Machine-learning estimates for possibly hypothetical materials (not first-principles results).

Mn₃ZnNiO₈ (P2/c) / ML-r2SCAN / modulus of rigidity 72 GPa
MnCa₂Zn (Fm3̄m) / ML-r2SCAN / modulus of rigidity 22 GPa
Nd2MnGa6 (I422) / ML-r2SCAN / modulus of rigidity 49 GPa
Y₆AuMo₂ (P6̄2m) / ML-r2SCAN+rVV10 / modulus of rigidity 25 GPa
Y₉Sc₁₀B₂₀ (P3̄m1) / ML-r2SCAN / modulus of rigidity 65 GPa
NiBi₂O₄ (P4₁22) / ML-r2SCAN+rVV10 / modulus of rigidity 31 GPa
RaCa₇TiW₈O₃₄ (P1̄) / ML-PBEsol / modulus of rigidity 30 GPa
Tb6ThSe8 (Cmcm) / ML-r2SCAN / modulus of rigidity 38 GPa